Rough figures, taken from calculations and perturbed at random

ferroelectric orthorhombic hafnium oxide, (Y<sub>Hf</sub> + Si<sub>Hf</sub>) complex; approximate DFT-HSE06 (remark: the host may rearrange around Si_Hf–Y_Hf(+1); the host may rearrange around Si_Hf–Y_Hf(+2)); (+2/+1) defect level below the bottom of the conduction band 6.27 eV
α-alumina (space group No. 167), (O<sub>i</sub> + Y<sub>Al</sub>) complex; approximate DFT-HSE06 (remark: Y_Al–O_i(-2) is lower with its parts further apart); (0/-2) defect level below the bottom of the conduction band 4.11 eV